Properties predicted by machine learning for materials that may not exist.

Crystal  Symmetry  System  Method  Remark  Result
C11H9NO4  #4  one hydrogen and one carbon atom with their lattice sites swapped, charge: 0  ML-r2SCAN  -  swap energy ΔE_swap for two nearby atoms 0.80 eV
Cu2CoNpBr6  #139  -  ML-r2SCAN+U  -  estimated E_g 1.26 eV
Li2Mn3Si3O10  #15  (10-1)-oriented surface  ML-r2SCAN+U  -  ionisation energy 5.19 eV
Si(001)/BaGe6 interface  -  -  ML-r2SCAN with HSE06 band edges  this method failed a lab check  Φ_Bn 0.55 eV
Y(0001) on Sc2Si2O7(111) (thortveitite structure)  -  -  ML-r2SCAN+rVV10  this method failed a lab check  work of interfacial separation per unit area 1.84 J/m^2
BaBi2B4O10  #14  Zn replacing Bi (Zn_Bi)  ML-HSE06  further charges may be stable  acceptor level (0/−) above E_v 0.78 eV
MgGa2SiO6  #2  -  ML-DD-r2SCANH with spin-orbit coupling  -  estimated E_g 6.90 eV
BP(001)/LaCo5 interface  -  -  ML-r2SCAN  -  interfacial energy 0.46 J/m^2
CdMn2SnCl8  #10  -  ML-HSE06  -  estimated E_g 3.70 eV
Fe4CoSi  P3m1  -  ML-r2SCAN  -  plasma frequency ω_p 5.15 eV
YSi(001) (Cmcm)/CuAlO2(01-12) (R-3m) interface  -  -  ML-r2SCAN+rVV10 with HSE06 band edges  this method failed a lab check  Φ_Bn 1.06 eV
4H-SiC(0001)/HfSn interface  -  -  ML-r2SCAN  -  interfacial energy 1.36 J/m^2